formula, symmetry, functional, G-modulus [GPa]
LiBaPt, P4/nmm, ML-r2SCAN+rVV10, 15.5
O8TeZr3, "C2/m, no. 12", ML-r²SCAN, 61
Mg2Ni3, "C2/m, no. 12", ML-r²SCAN, 55
V6Ge5, Ibam, ML-r2SCAN+rVV10, 109
AsHfIr, "F-43m, no. 216", ML-r²SCAN, 70
Cu2MgO12Si4, "P-1, no. 2", ML-r²SCAN, 48.6
ZnSi4Pd, Immm, ML-r²SCAN, 35.6
C5Mo3Sc3Se2Zr, "P3m1, no. 156", ML-r²SCAN, 124